Surrogate-model predictions

formula	method	work of separation [J/m²]
cubic CsAu(100)/cubic TiNiSn(100) interface	ML-predicted r2SCAN+rVV10	1.28